LiCd2GaGe4S8Cl8 (space group Cc), temperature: 300 / ML-r²SCAN / isotropic average of the lattice thermal conductivity tensor at 300 K without isotopic disorder (phonon Boltzmann equation, r2SCAN meta-GGA) 0.4 W/(m·K)
trigonal Hf2Mg3Al3Zn8Au8 (space group P3m1) / ML-r²SCAN / bulk modulus B0 111 GPa